Estimates for ideal, clean interfaces

YAlO3(010) covered by Ni(111) by estimated r2SCAN+rVV10 (remark: this method failed a lab check: a work of adhesion's change between two substrates) => interfacial cleavage energy 2.12 J m-2
Pm-3m LuMg(100) on Pm-3m SrHg(100) by estimated r2SCAN+rVV10 => work of separation (WoS) 2.24 J m-2
Pt2Si(100) covered by Cd(0001) by estimated r2SCAN+rVV10 => work of separation (WoS) 2.06 J m-2
Pm-3m Sc3InN(110) on Aem2 Ta3S2(010) by estimated r2SCAN+rVV10 => work of separation (WoS) 1.73 J m-2
ZnF2(110) covered by YSe(100) by estimated r2SCAN+rVV10 (remark: this method failed a lab check: work of separation) => work of separation (WoS) 1.14 J m-2
Na3P(10-10) covered by Bi(01-12) by estimated r2SCAN+rVV10 (remark: this method failed a lab check: work of separation) => work of separation (WoS) 0.51 J m-2
SrHg(111) covered by V2AlC(0001) by estimated r2SCAN+rVV10 => work of separation (WoS) 2.34 J m-2
BaSi2O5(100) covered by ZrSe2(0001) by estimated r2SCAN+rVV10 => work of separation (WoS) 0.23 J m-2
C-ended Ti3AlC(111) covered by Tl(0001) by estimated r2SCAN+rVV10 (remark: this method has passed no lab check, and failed one on pairs that react) => interfacial cleavage energy 1.69 J m-2
cubic C(100) covered by Sr2Nb5O9(001) by estimated r2SCAN+rVV10 (remark: this method failed a lab check: work of separation) => work of separation (WoS) 3.28 J m-2
Gd3NbO7(100) covered by CdF2(110) by estimated r2SCAN+rVV10 => work of separation (WoS) 2.1 J m-2
YSe(100) covered by MgPd(110) by estimated r2SCAN+rVV10 => work of separation (WoS) 1.29 J m-2